ML estimates for known or invented materials (not first-principles results)

- Au (Fm-3m), dilute Ru solute: ML-r2SCAN meta-GGA solution energy relative to the elemental solute 1.41 eV
- ZrZnSr₂Se₅ (Cm, No. 8): ML-HSE06 hybrid DFT estimated E_gap 1.09 eV
- titanium carbide (100)/MgO₂H₂ (0001) interface: ML-r²SCAN+rVV10 with HSE06 band edges (remark: this method failed a lab check) Schottky barrier Φ_n 4.55 eV
- amorphous Si44Hf38N18 oxide: ML-r2SCAN meta-GGA (remark: a learned potential made the glass) static dielectric constant ε_0 8.5